Estimates from a network trained on simulations for materials that may not exist (not first-principles results)

We ran ML-r2SCAN+rVV10 with HSE06 band edges on the orthorhombic Pd₇Se₄(010)/cubic CaO(100) contact, lattice match 2 (remark: this method failed a lab check) and found that its n-type Schottky barrier height is 3.14 eV.